Estimates, from a fitted model

# ML-estimated a lattice parameter [angstroms]; ML-estimated thermal conductivity [W/(m K)]; ML-estimated melting point [K]; ML-estimated average volume per atom [Å³]; ML-estimated θ_D [kelvin]
Fe₄Li₂O₇ [I4₁cd, #110]: 6.54 6.5 1500 10.06 567
AuI₂Pd₅ [I4/mmm, #139]: 5.192 17.8 1100 19.50 160
Fe₀.₈₁₈₄Ru₀.₂₀₄₆Sb [P6₃/mmc, #194]: 5.373 2.89 1300 17.71 308
C₄Hf₅N [R3̄m, #166]: 3.889 37.9 3900 12.45 541
LiNiPS4 [I4/mcm]: 7.19 2.38 1000 18.73 303
SrZn₁.₀₄Ga₀.₉₆ [P4/nmm, #129]: 4.608 17.2 1000 25.5 244
Co2CCl1.4Br0.6 [P-3m1]: 4.958 3.15 840 17.35 231
TmPbAu [F-43m]: 6.77 2.53 1400 25.0 198
Ge₂H₆Se [P4₃2₁2, #96]: 6.99 3.19 310 15.23 198
CuNiTe₂ [R3m, #160]: 4.271 12.7 1000 20.6 213
Ge₂InKO₆ [R3̄m, #166]: 6.83 4.16 1600 14.06 404
Zr6OsAl2 [P-62m]: 7.72 11.3 1800 20.6 295
CoCuPbV [Fm3̄m, #225]: 6.49 9.1 1200 14.71 198
AsEuORu [P4/nmm, #129]: 4.035 3.90 1700 17.78 270
B₆C₃Ce₂Yb [P6/mmm, #191]: 6.125 11.3 2300 11.53 499
P₃Sr [I4/mmm, #139]: 8.05 2.37 1300 22.1 298
Cd₂Nb₂S₇ [Fd3̄m, #227]: 10.70 1.18 1300 21.6 264
Zr3RhAs [I4/mcm]: 8.44 5.5 1900 19.26 290
Li0.084Na0.616Ba0.08Nb0.92Ti0.3O3 [Pm-3m]: 4.419 2.45 1700 12.06 529
CaFI [P4/nmm, #129]: 4.021 2.31 1100 24.8 207
Os₀.₅₄H₈Ir₀.₄₆Cl₆N₂ [Fm3̄m, #225]: 9.64 1.68 480 14.09 226
AlCu₂Si [Fm3̄m, #225]: 6.149 81 1000 13.27 368
CdLiN [F4̄3m, #216]: 5.406 9.7 1300 11.97 429
AlCsO₈S₂ [P321, #150]: 5.775 2.09 1000 14.66 363